Machine-learning estimates, not calculations

At the ML-estimated HSE06 level, the Al_Ce-F_O pair in cubic CeO2 shows a fixed-charge binding energy (q = +2) of 0.32 eV.
At the ML-predicted HSE06 level, an interstitial Co atom next to Ge at a site normally held by Ga in wurtzite GaN (remark: shallow levels aren't counted) shows a ε(+3/+2) − E_V of 0.75 eV.
According to ML-HSE06, the Sn-on-In substitution next to Y at a site normally held by In in InGaZnO4 in P2/m (an ordered alloy) has an energy lowering upon pairing, Sn_In(+1) + Y_In(0) → Sn_In–Y_In(+1) of 0.04 eV.
At the estimated HSE06 level, the Se_O-Zn_In complex in bixbyite In2O3 in Ia-3 (remark: shallow levels aren't counted) shows a thermodynamic +5/+3 level above the valence band of 1.05 eV.
According to ML-estimated HSE06, substitutional strontium on the tin sublattice paired with substitutional strontium on the tin sublattice in rutile SnO2 in P42/mnm has a binding energy for E_F pinned at the valence band's top of 1.07 eV.
At the ML-HSE06 level, a nearest-neighbor pair of tin at an aluminum site and manganese replacing an aluminum atom in wurtzite AlN in P63mc shows a fixed-charge binding energy for Mn_Al(-1) + Sn_Al(-1) → Mn_Al–Sn_Al(-2) of -0.21 eV.
At the surrogate r2SCAN level, chromium migration by the interstitial mechanism in HfO2 in P21/c (monoclinic, charge 0) shows a migration barrier of 2.59 eV.
According to ML-HSE06, an interstitial Ni atom immediately neighbouring interstitial Co in diamond cubic Si in Fd-3m has a binding energy at E_F = mid-gap of 0.11 eV.